Estimated by a model fitted to DFT

{"compound": "HfO2", "space_group": "P21/c", "system": "N migration by the interstitial mechanism, monoclinic, charge +1", "method": "ML-predicted r2SCAN meta-GGA", "migration barrier [eV]": 2.35}
{"compound": "LaAlO₃ (lanthanum aluminate)", "space_group": "#167", "system": "interstitial vanadium diffusion, rhombohedral, 2+ charge state", "method": "estimated HSE06 hybrid DFT", "migration barrier [eV]": 2.3}